Crystal & Symmetry & Case & Theory & Remark & Result \\
\hline
CuNaS$_{2}$SeZr & Cmcm, #63 & - & ML-DFT-r2SCAN & - & bulk elastic modulus 42.4 GPa \\
ordered SrCd$_{0.5}$Zn$_{0.5}$Ti$_{2}$O$_{6}$ & Pmmn, #59 & - & ML-r2SCANh & - & high-frequency dielectric constant ε$_{∞}$ 5.03 \\
Fe$_{2}$S$_{4}$Sn & P$\bar{4}$, #81 & - & ML-DFT-r2SCAN & - & modulus of elasticity in shear 17.7 GPa \\
GePd$_{2}$Rh$_{2}$SnY & Cmmm, #65 & - & ML-DFT-r2SCAN & - & bare plasma frequency ω$_{pl}$ 4.09 eV \\
ordered Ta$_{0.5}$Nb$_{0.5}$FeSnSe$_{6}$ & P1, #1 & at 300 K & ML-r2SCAN+U & - & κ$_{lat}$ without phonon-isotope scattering 2.14 W/m-K \\
Ag$_{3}$Be$_{3}$P$_{12}$Si$_{6}$Sn$_{4}$ & R3m, #160 & - & ML-DFT-r2SCAN & - & bulk elastic modulus 76 GPa \\
La2Ce2Ge8BPt8Rh & P31m & - & ML-DFT-r2SCAN & - & ρ(300 K) 62 μΩ·cm \\
Cu$_{2}$Ga$_{9}$In$_{6}$Ni$_{12}$Sr$_{6}$ & I4/mmm, #139 & - & ML-DFT-r2SCAN & - & bare plasma frequency ω$_{pl}$ 3.90 eV \\
B$_{2}$BaSe$_{4}$ & Cccm, #66 & Al dopant on a B site (AlB), in the growth that favours it most & ML-r2SCAN+rVV10 with HSE06 band edges & further charges may be stable & formation energy ΔE$_{f}$ with the Fermi level at the center of the bandgap 0.23 eV \\
CaGa2As2 & P2/m & (210) surface & ML-DFT-r2SCAN & - & ionization potential (IP) 3.82 eV \\
La2Hf2O7 & Fd-3m & - & ML-r2SCAN+rVV10 & - & bulk elastic modulus 177 GPa \\
AsCaMgSbSr & Cmc2$_{1}$, #36 & - & ML-r2SCAN and r2SCAN+rVV10 & - & high-frequency dielectric constant ε$_{∞}$ 8.2 \\
Ti$_{0.4}$W$_{0.24}$S$_{0.36}$ glass & - & - & ML-r2SCAN+rVV10 & a learned potential made the glass & elastic modulus 144 GPa \\
F-43m SiC(110) on Fm-3m LiF(100) & - & - & ML-r2SCAN+rVV10 & this method failed a lab check & work of separation 0.74 J/m^2 \\
Bi4CoFe3O12 & P1 & - & ML-r2SCAN+U & without LO-TO splitting & highest phonon wavenumber at q = 0 (without LO–TO splitting) 676 cm^-1 \\
neodymium(III) sulfide(0001) surface & R$\bar{3}$c, #167 & - & ML-DFT-r2SCAN & 4f levels left out & ionization potential (IP) 7.13 eV \\
crystalline W$_{3}$TaN$_{4}$ in contact with Al$_{2}$O$_{3}$, interfacial oxygen 7 nm⁻² & - & - & ML-DFT-r2SCAN & a learned potential made the glass & unrelaxed W$_{ad}$ 3.38 J/m^2 \\
Ga$_{0.14}$Ge$_{0.3}$As$_{0.06}$S$_{0.5}$ glass & - & - & ML-DFT-HSE06 & a learned potential made the glass & predicted E$_{gap}$ (excl. tail states) 2.24 eV \\
PdZn on AlGaN2(0001) & - & - & ML-r2SCAN with HSE06 band edges & this method failed a lab check & φ$_{Bn}$ 1.94 eV \\
amorphous Hf73Na27 oxide & - & - & ML-r2SCAN with HSE06's shift & a learned potential made the glass; this method failed a lab check & predicted Tauc gap energy E$_{T}$ 5.52 eV \\
ZnO$_{2}$H$_{2}$ (010) [P2$_{1}$2$_{1}$2$_{1}$] with a BeO (0001)B [P6$_{3}$mc] overlayer & - & - & ML-r2SCAN+rVV10 & this method failed a lab check & work of separation 1.67 J/m^2 \\
junction between InP$_{0.625}$As$_{0.375}$ and Hg$_{0.25}$Zn$_{0.625}$Cd$_{0.125}$S$_{0.5}$Te$_{0.5}$ on MgSe(001) & - & - & ML-HSE06 with spin–orbit coupling & this method failed a lab check & conduction-band offset (Hg$_{0.25}$Zn$_{0.625}$Cd$_{0.125}$S$_{0.5}$Te$_{0.5}$ minus InAs$_{0.375}$P$_{0.625}$) 0.24 eV \\
ZnSe (110) [F$\bar{4}$3m] with a Ba$_{3}$SiO$_{5}$ (001) [I4/mcm] overlayer & - & - & ML-r2SCAN+rVV10 & this method failed a lab check & work of separation 0.90 J/m^2 \\
amorphous Ge$_{0.65}$B$_{0.16}$Ti$_{0.11}$Bi$_{0.08}$O$_{x}$ & - & - & ML-DFT-r2SCAN & a learned potential made the glass & ε(0) 7.08 \\
CeAuGa3 & I4mm & (112) surface & ML-DFT-r2SCAN & - & H adsorption energy (r2SCAN) -0.19 eV \\
Au$_{6}$Hf$_{2}$Mg(0 1 0) surface & C2/m, #12 & - & ML-DFT-r2SCAN & - & surface energy per unit area 1.30 J/m^2 \\
CoIr3Ga2 & Pmc21 & - & ML-DFT-r2SCAN & - & ΔE$_{f}$ -0.23 eV atom⁻¹ \\
PdTiZn$_{4}$ & C2/m, #12 & - & ML-DFT-r2SCAN & - & ΔE$_{f}$ -0.29 eV atom⁻¹ \\
BeLi$_{4}$Na$_{4}$P$_{2}$S$_{10}$ & Pmn2$_{1}$, #31 & - & ML-revTPSS & - & predicted energy gap 2.46 eV \\
Nb (110) on CdF$_{2}$ (111) & - & - & ML-r2SCAN+rVV10 with HSE06 band edges & - & φ$_{Bn}$ 0.17 eV \\
Ge$_{3}$MgNi & Cmmm, #65 & - & ML-DFT-r2SCAN & - & ΔE$_{f}$ -0.11 eV atom⁻¹ \\
Al$_{0.67}$Hf$_{0.14}$Si$_{0.12}$Zr$_{0.07}$O$_{1.665}$ glass & - & - & ML-DFT-r2SCAN & a learned potential made the glass & ε(0) 10.2 \\